Learned estimates of DFT results for known or invented materials:

Task: estimate the ML-r²SCAN with HSE06 band edges result for Dy-site Mn (MnDy) in hexagonal dysprosium(III) oxide (in the growth that favours it most) (remark: further charges may be stable).
Answer: defect formation energy with EF halfway between the VBM and CBM 1.0 eV

Q: What does ML-r²SCAN give for the Cu1 Mn1 Zn2 (103) surface (P4/mmm)?
A: The γ_surf is 1.5 J/m².